Learned estimates of DFT results for real and hypothetical materials (not calculations).

K0.5Na0.5Ta0.25Nb0.75O3/LaAlO3 on NdGaO3(001)
functional: an ML model of a dielectric-dependent hybrid + spin-orbit coupling
remark: this method failed a lab check
VBM of K0.5Na0.5Ta0.25Nb0.75O3 relative to LaAlO3: -0.1 eV

KTa0.75Nb0.25O3/SrSnO3 on KTaO3(001)
functional: an ML model of a dielectric-dependent hybrid + spin-orbit coupling
remark: this method failed a lab check
VBM of KTa0.75Nb0.25O3 relative to SrSnO3: 0.5 eV

β-Al0.5In0.5GaO3/β-Al0.75Lu0.25GaO3 heterojunction, pseudomorphic on β-Al0.25Ga1.75O3(010)
functional: an ML model of a dielectric-dependent hybrid + spin-orbit coupling
remark: this method failed a lab check
VBM of β-Al0.5In0.5GaO3 relative to β-Al0.75Lu0.25GaO3: 0.1 eV

LaSc0.5In0.5O3/PbHf0.25Sn0.75O3 heterojunction, pseudomorphic on BaZr0.75Sn0.25O3(001)
functional: an ML model of a dielectric-dependent hybrid + spin-orbit coupling
remark: this method failed a lab check
VBM of LaSc0.5In0.5O3 relative to PbHf0.25Sn0.75O3: -0.5 eV

β-(In0.25Ga0.75)2O3/β-(Al0.25Ga0.75)2O3 heterojunction, pseudomorphic on β-Ga2O3(010)
functional: an ML model of a dielectric-dependent hybrid + spin-orbit coupling
remark: this method failed a lab check
VBM of β-In0.5Ga1.5O3 relative to β-Al0.5Ga1.5O3: 0.0 eV

β-Al0.75In0.5Ga0.75O3/β-Ga2O3 heterojunction, pseudomorphic on β-In0.5Ga1.5O3(001)
functional: an ML model of a dielectric-dependent hybrid + spin-orbit coupling
remark: this method failed a lab check
VBM of β-Al0.75In0.5Ga0.75O3 relative to β-Ga2O3: 0.0 eV

KNbO3/K0.5Ag0.5NbO3 heterojunction, pseudomorphic on La0.5Y0.5ScO3(001)
functional: an ML model of a dielectric-dependent hybrid + spin-orbit coupling
remark: this method failed a lab check
VBM of KNbO3 relative to K0.5Ag0.5NbO3: -0.2 eV

LaAl0.25Lu0.75O3/YIn0.75Lu0.25O3 heterojunction, pseudomorphic on GdScO3(001)
functional: an ML model of a dielectric-dependent hybrid + spin-orbit coupling
remark: this method failed a lab check
VBM of LaAl0.25Lu0.75O3 relative to YIn0.75Lu0.25O3: 0.3 eV

Ba0.5Pb0.5ZrO3/Sr0.5Pb0.5HfO3 heterojunction, pseudomorphic on KTaO3(001)
functional: an ML model of a dielectric-dependent hybrid + spin-orbit coupling
remark: this method failed a lab check
VBM of Ba0.5Pb0.5ZrO3 relative to Sr0.5Pb0.5HfO3: 0.0 eV

β-(Al0.75In0.25)2O3/β-(Al0.375Ga0.625)2O3 heterojunction, pseudomorphic on β-Al0.25Ga1.75O3(−201)
functional: an ML model of a dielectric-dependent hybrid + spin-orbit coupling
remark: this method failed a lab check
VBM of β-Al1.5In0.5O3 relative to β-Al0.75Ga1.25O3: 0.1 eV

β-In0.5Ga1.5O3/β-Al0.75Ga1.25O3 on β-Al0.75Ga1.25O3(001)
functional: an ML model of a dielectric-dependent hybrid + spin-orbit coupling
remark: this method failed a lab check
VBM of β-In0.5Ga1.5O3 relative to β-Al0.75Ga1.25O3: 0.3 eV

PbZr0.25Ti0.75O3/BaZr0.75Sn0.25O3 on Sr0.5Pb0.5Hf0.5Sn0.5O3(001)
functional: an ML model of a dielectric-dependent hybrid + spin-orbit coupling
remark: this method failed a lab check
VBM of PbZr0.25Ti0.75O3 relative to BaZr0.75Sn0.25O3: 1.3 eV

KNb0.5Sb0.5O3/PbZr0.5Hf0.5O3 heterojunction, pseudomorphic on Ba0.5Ca0.5Hf0.75Ge0.25O3(001)
functional: an ML model of a dielectric-dependent hybrid + spin-orbit coupling
remark: this method failed a lab check
VBM of KNb0.5Sb0.5O3 relative to PbZr0.5Hf0.5O3: -1.1 eV

Ba0.5Sr0.5Sn0.25Ge0.75O3/KNbO3 heterojunction, pseudomorphic on Ba0.5Sr0.5TiO3(001)
functional: an ML model of a dielectric-dependent hybrid + spin-orbit coupling
remark: this method failed a lab check
VBM of Ba0.5Sr0.5Sn0.25Ge0.75O3 relative to KNbO3: 0.2 eV

Na0.5Ag0.5NbO3/BaSn0.25Ti0.75O3 on LaScO3(001)
functional: an ML model of a dielectric-dependent hybrid + spin-orbit coupling
remark: this method failed a lab check
VBM of Na0.5Ag0.5NbO3 relative to BaSn0.25Ti0.75O3: 0.6 eV

NaSbO3/Ba0.5Ca0.5HfO3 heterojunction, pseudomorphic on PbGeO3(001)
functional: an ML model of a dielectric-dependent hybrid + spin-orbit coupling
remark: this method failed a lab check
VBM of NaSbO3 relative to Ba0.5Ca0.5HfO3: -0.6 eV